Machine-learning estimates, not calculations

Compound & Method & Work of separation per unit area [J/m²] \\
\hline
cubic HfIr3(110) covered by cubic PaIr3(111) & ML-estimated r²SCAN+rVV10 & 4.66 \\
I41/amd YSi2(001) on P4/mmm BaNb4O6(001) & ML-estimated r²SCAN+rVV10 & 1 \\